README: all listed values are machine-learned estimates of what the stated method would give and should not be cited as calculations or measurements. Some random noise has been added.

ML-predicted r2SCAN+rVV10 work of adhesion (energy per area to part the interface into relaxed surfaces, leaving the impurity where the energy is lower) for a layer of Cu(111) on a substrate of Si-ended W5Si3-type W5Si3(110) with 4.5 atoms of F per square nanometre sandwiched between them (remark: this method has passed no lab check, and failed one on pairs that react): 1.5 J/m².
The ML-predicted r2SCAN value of the solute segregation energy (energy with the dopant at its preferred interface site less that with it in the semiconductor) for substitutional Be at the HfC (rock salt)/SiGe(001) interface (remark: an idealized interface) is about -1.6 eV.
We report the ML-predicted HSE06 neutral-state binding energy for a single N atom replacing O as a nearest neighbour of one Te atom in place of a host O atom in α-Al2O3 as about 1.4 eV.
With exchange and correlation described by ML-predicted HSE06, the defect-pair binding energy (all species neutral, positive for attraction) for the 1NN complex of the V_O defect with Cr occupying one Zn site in wurtzite ZnO is -0.3 eV.
Using ML-predicted r2SCAN, we find that the work of separation after relaxation for a layer of Pd(001) on a substrate of ζ-Fe2N-type W2C(111) with O at a coverage of 3/4 ML sandwiched between them (remark: not checked against measurements) is about 0.9 J/m2.
The value we adopt for the ML-predicted HSE06 neutral complex binding energy of a pair of adjacent defects in zinc-blende AlAs comprising substitutional O on the As site and the S_As substitutional defect is 0.9 eV.
Checked the ML-predicted HSE06 pair dissociation energy (energy needed to split the neutral pair into isolated neutral defects) for a defect pair in Si with H occupying one Si site next to an extra Co atom between lattice sites and got about 3.32 eV.
The value we adopt for the ML-predicted r2SCAN+rVV10 work of separation (relaxed, with the impurity staying on whichever surface gives the lower energy) of Rh(001) in contact with spinel-type ZnGa2O4(001) across an interface containing 4.3 atoms of S per square nanometre (remark: this method failed a lab check: a work of adhesion's change between two substrates) is 0.77 J/m².
Estimated impurity-modified work of separation for the Pt(001)/SrMoO4(112) (scheelite structure) boundary decorated with an amount of P equivalent to 1.00 ML (remark: this method failed a lab check: a work of adhesion's change between two substrates) (ML-predicted r2SCAN+rVV10): 0.3 J/m².
Going by ML-predicted r2SCAN, the relaxed interfacial work of separation for the Cu(001)/anti-anatase-type Mo2N(001) interface after the addition of Cr impurities at 3.3e14 cm⁻² (remark: not checked against measurements) should be about 2.8 J/m².
Turning to Si occupying one O site as a nearest neighbour of C occupying one O site in bixbyite Sc2O3, the ML-predicted HSE06 binding energy (separated minus paired, all defects neutral) amounts to 3.2 eV.
With the ML-predicted r2SCAN+rVV10 functional, the film-substrate work of separation (including relaxation, with the impurity remaining on the surface where it is more stable) for CuPd(110) on zircon-type YVO4(100) with 1.1e15 O atoms per square centimetre where the two meet (remark: this method failed a lab check: a work of adhesion's change between two substrates) works out to about 0.6 J/m2.
The short answer is that the ML-predicted r2SCAN relaxed separation energy per unit area for CuZn(110) on Ni2B(101) (CuAl2 structure) with 9.4e14 Mg atoms per square centimetre between them (remark: not checked against measurements) is 1.79 J/m².
The predicted interfacial work of separation (both surfaces relaxed, impurity retained by the one that binds it more strongly) for an overlayer of Au(111) on SiC(110) (zinc blende structure) with Zr impurities at 1.2e15 cm⁻² at the buried interface (remark: this method failed its lab check), using ML-predicted r2SCAN+rVV10, is 3.84 J/m2.
What does ML-predicted r2SCAN give for the interface segregation energy (referenced to the dopant inside the semiconductor, negative if the best interface site attracts it) of the Nb interstitial located at the SiGe(001)/amorphous Al0.6Hf0.4O1.7 boundary (remark: an idealized interface; a learned potential made the glass)? -0.2 eV.
Note that the ML-predicted HSE06 complex binding energy (sum of the two neutral formation energies minus that of the neutral pair) for the Pt-on-La substitution and a single Pd interstitial in adjacent positions in the LaAlO3 lattice is 3.77 eV.
